CrO<sub>2</sub>(100)/Cu(100) stack, fit 3 by ML-r²SCAN+rVV10 (remark: this method failed a lab check) => work of separation (WoS) 2.0 J/m²
Er<sub>2</sub>MgSe<sub>4</sub> spinel, Li on the Mg site by ML-HSE (remark: further charges may be stable; 4f levels left out) => (0/-) defect level above the top of the valence band 0.1 eV
NiPd on amorphous ZrO2 by ML-r²SCAN (remark: a learned potential made the glass; this method failed a lab check) => eWF 4.7 eV
a-Bi<sub>20.5</sub>Zn<sub>13.2</sub>La<sub>9</sub>O<sub>57.4</sub> by ML-r²SCAN (remark: a learned potential made the glass) => static k value 21
AsAu<sub>3</sub>S<sub>2</sub>Se<sub>2</sub>(010) surface (Pmn2<sub>1</sub>, No. 31) by ML-r²SCAN => ionization potential 5.6 eV
Ge<sub>2</sub>O<sub>7</sub>Sr<sub>2</sub>Zn(201) surface (P-42<sub>1</sub>m, No. 113), from the bulk band edges by ML-HSE => ionization potential 7.4 eV
Ag<sub>3</sub>In<sub>5</sub>La<sub>2</sub> (Cmc2<sub>1</sub>, No. 36) by ML-r²SCAN => ΔH<sub>f</sub> -0.4 eV per atom
1L GaSe/Fe(110) interface by ML-r²SCAN+rVV10 => unrelaxed work of separation W<sub>sep</sub> 1.1 J/m²
PdGe(011)/MnBi(10-10) stack by ML-r²SCAN+rVV10 (remark: this method failed a lab check) => work of separation (WoS) 1.4 J/m²
MgNa<sub>2</sub>O<sub>2</sub> (Ibam, No. 72), neutral missing Na atom, sodium chemical potential at its upper limit by ML-r²SCAN => ΔE<sub>f</sub> 3.1 eV
ordered Ge<sub>0.125</sub>Si<sub>0.875</sub>O<sub>2</sub> (P3<sub>1</sub>21, No. 152), Ge–Si exchange defect, charge: 0 by ML-r²SCAN => defect formation energy E<sub>form</sub> of a closely spaced antisite pair -0.1 eV
CGePd<sub>3</sub> (Cmcm, No. 63) by ML-r²SCAN => ΔH<sub>f</sub> -0.1 eV per atom
Au<sub>3</sub>BiSb<sub>3</sub>Y<sub>3</sub> (R3c, No. 161), temperature: 300 by ML-r²SCAN+rVV10 => isotopically pure average lattice thermal conductivity at 300 K (r2SCAN, BTE) 1.6 W/(m K)
1L SnS<sub>2</sub>/TiN(100) interface by ML-r²SCAN+rVV10 with HSE06 band edges (remark: this method failed a lab check) => φ<sub>Bn</sub> 0.1 eV
amorphous Zr52N44O4 at 2.788 g/cm³ by ML-r²SCAN+rVV10 (remark: a learned potential made the glass) => Young's modulus 212 GPa
RuV (P4/nmm, No. 129) by ML-r²SCAN (remark: without LO-TO splitting) => top zone-centre optical mode 258 cm-1
Ga<sub>0.9375</sub>Al<sub>0.0625</sub>As/AlSb<sub>0.25</sub>As<sub>0.75</sub> heterojunction, coherently strained to (001)-oriented GaAs by ML-HSE06+SOC (remark: this method failed a lab check) => VBM of Al<sub>0.0625</sub>Ga<sub>0.9375</sub>As relative to AlAs<sub>0.75</sub>Sb<sub>0.25</sub> 0.0 eV
amorphous Cu53Ti34Hf13 oxide by ML-r²SCAN+rVV10 (remark: a learned potential made the glass) => Young's modulus 103 GPa
GaScY<sub>14</sub> (P-42m, No. 111) by ML-r²SCAN => ΔH<sub>f</sub> 0.0 eV per atom
CoRh2 (Fd-3m), (111) surface by ML-GGA-PBEsol => vacuum work function 5.1 eV
Mn<sub>2</sub>Ni<sub>3</sub>Rh (Amm2, No. 38) by ML-r²SCAN => predicted band gap E<sub>g</sub> 0.0 eV
Au(111)/Gd<sub>3</sub>BiO<sub>3</sub>(100) stack by ML-r²SCAN+rVV10 (remark: this method failed a lab check) => work of separation (WoS) 1.6 J/m²
Tc<sub>3</sub>Ca on an a-HfO<sub>2</sub> substrate by ML-r²SCAN (remark: a learned potential made the glass) => unrelaxed work of separation 2.7 J/m²
Pb(001) on TiO2(110) (brookite structure) by ML-r²SCAN+rVV10 with HSE06 band edges => φ<sub>Bn</sub> 0.4 eV
AlAsO<sub>4</sub>(0001)/HgIn(01-12) stack by ML-r²SCAN+rVV10 (remark: this method failed a lab check) => work of separation (WoS) 0.9 J/m²
Be<sub>4</sub>BiO<sub>12</sub>SbSi<sub>2</sub> (P2<sub>1</sub>/c, No. 14) by ML-r²SCAN+U (remark: without LO-TO splitting) => top zone-centre optical mode 1085 cm-1
BiCaN<sub>2</sub>Sr (Pmc2<sub>1</sub>, No. 26) by ML-r²SCAN => ħω_p 2.4 eV
amorphous indium-tellurium-selenium (18 at.% In, 72 at.% Te and 10 at.% Se) by ML-r²SCAN with HSE06's shift (remark: a learned potential made the glass; this method failed a lab check) => predicted Tauc bandgap E<sub>g</sub> 0.7 eV
IrReW<sub>2</sub> (Fm-3m, No. 225) by ML-r²SCAN => G 159 GPa
Al<sub>9</sub>Fe<sub>2</sub>La<sub>15</sub>Sn<sub>14</sub> (Immm, No. 71) by ML-r²SCAN => ħω_p 1.5 eV
Mg2PdO3 (Immm), (010) surface, from the bulk band edges by ML-r²SCAN => ionization potential 4.2 eV
BaN<sub>6</sub> (Fddd, No. 70), missing N atom by ML-HSE (remark: further charges may be stable) => (+/0) defect level above the top of the valence band 3.6 eV